# Machine-learning estimates for possibly hypothetical materials

When C₁₄H₁₈F₄I₂N₂S₂ in P1̄ is calculated with ML-r2SCAN + spin-orbit coupling, the conduction spin splitting coefficient α is 0.0000 eV Å.

We ran ML-r2SCAN + spin-orbit coupling on Rb₂SeCl₄ in I4/mmm and found that its conduction spin splitting coefficient α is 0.0000 eV Å.

We ran ML-r2SCAN + spin-orbit coupling on Ba2Zr3Se2S6 in Cc and found that its conduction spin splitting coefficient α is 0.0731 eV Å.

We ran ML-r2SCAN + spin-orbit coupling on InScBa₂Te₅ in Cmc2₁ and found that its conduction spin splitting coefficient α is 0.3311 eV Å.

When Na₃LiF₄ in Cmmm is calculated with ML-r2SCAN + spin-orbit coupling, the conduction spin splitting coefficient α is 0.0000 eV Å.

We ran ML-r2SCAN + spin-orbit coupling on Y2PtO5 in C2/m and found that its conduction spin splitting coefficient α is 0.0000 eV Å.

We ran ML-r2SCAN + spin-orbit coupling on C₈H₆F₃NO in P1̄ and found that its conduction spin splitting coefficient α is 0.0000 eV Å.

We ran ML-r2SCAN + spin-orbit coupling on WNaCsS₄ in P2₁/m and found that its conduction spin splitting coefficient α is 0.0000 eV Å.

We ran ML-r2SCAN + spin-orbit coupling on MnLiFrSe₂ in I4̄m2 and found that its conduction spin splitting coefficient α is 0.0894 eV Å.

When Zn₈Mg₄Rb₃Sb₉ in Fmm2 is calculated with ML-r2SCAN + spin-orbit coupling, the conduction spin splitting coefficient α is 0.2081 eV Å.

When Cs3Zn2PaO6 in C2/m is calculated with ML-r2SCAN + spin-orbit coupling, the conduction spin splitting coefficient α is 0.0000 eV Å.

We ran ML-r2SCAN + spin-orbit coupling on C₄H₈N₂O₂S in P1̄ and found that its conduction spin splitting coefficient α is 0.0000 eV Å.

We ran ML-r2SCAN + spin-orbit coupling on Dy₂Gd₄Te₃F₁₂ in C222₁ and found that its conduction spin splitting coefficient α is 0.1126 eV Å.

When C₈H₁₀BaN₂S₇ in C2/c is calculated with ML-r2SCAN + spin-orbit coupling, the conduction spin splitting coefficient α is 0.0000 eV Å.

We ran ML-r2SCAN + spin-orbit coupling on VAg₂NaSe₄ in I4̄2m and found that its conduction spin splitting coefficient α is 0.0880 eV Å.

When TaPa₃Si₃GeO₁₈ in R3̄c is calculated with ML-r2SCAN + spin-orbit coupling, the conduction spin splitting coefficient α is 0.0000 eV Å.

When PbTeSe3 in R3c is calculated with ML-r2SCAN + spin-orbit coupling, the conduction spin splitting coefficient α is 1.2340 eV Å.

When Hf(HPO3)2 in P-3 is calculated with ML-r2SCAN + spin-orbit coupling, the conduction spin splitting coefficient α is 0.0000 eV Å.

When ZnTe3O8 in C2/c is calculated with ML-r2SCAN + spin-orbit coupling, the conduction spin splitting coefficient α is 0.0000 eV Å.

We ran ML-r2SCAN + spin-orbit coupling on ReTlLiCl₆ in P3̄1c and found that its conduction spin splitting coefficient α is 0.0000 eV Å.

We ran ML-r2SCAN + spin-orbit coupling on PbSn₃Br₄F₄ in P4mm and found that its conduction spin splitting coefficient α is 0.2607 eV Å.

We ran ML-r2SCAN + spin-orbit coupling on Si₁₁H₁₄BrN₃O₃S in P1̄ and found that its conduction spin splitting coefficient α is 0.0000 eV Å.

We ran ML-r2SCAN + spin-orbit coupling on NbYSe₂S₂ in P1̄ and found that its conduction spin splitting coefficient α is 0.0000 eV Å.

When CdCl₄H₁₀S₂O₈ in P1̄ is calculated with ML-r2SCAN + spin-orbit coupling, the conduction spin splitting coefficient α is 0.0000 eV Å.

We ran ML-r2SCAN + spin-orbit coupling on V4InGa3O16 in P1 and found that its conduction spin splitting coefficient α is 0.0516 eV Å.

We ran ML-r2SCAN + spin-orbit coupling on NbGaBa₂O₆ in Fm3̄m and found that its conduction spin splitting coefficient α is 0.0000 eV Å.

When Cr₂ZnSrO₈ in P1 is calculated with ML-r2SCAN + spin-orbit coupling, the conduction spin splitting coefficient α is 0.0499 eV Å.

When ZrH₂V₂O₆ in P3̄ is calculated with ML-r2SCAN + spin-orbit coupling, the conduction spin splitting coefficient α is 0.0000 eV Å.

We ran ML-r2SCAN + spin-orbit coupling on Lu₂Pd₂O₇ in Fd3̄m and found that its conduction spin splitting coefficient α is 0.0000 eV Å.

We ran ML-r2SCAN + spin-orbit coupling on Cd₂AsO₅H in P1̄ and found that its conduction spin splitting coefficient α is 0.0000 eV Å.

We ran ML-r2SCAN + spin-orbit coupling on disodium trisilicate in P2₁/c and found that its conduction spin splitting coefficient α is 0.0000 eV Å.

We ran ML-r2SCAN + spin-orbit coupling on TiCa₄N₄ in Cmcm and found that its conduction spin splitting coefficient α is 0.0000 eV Å.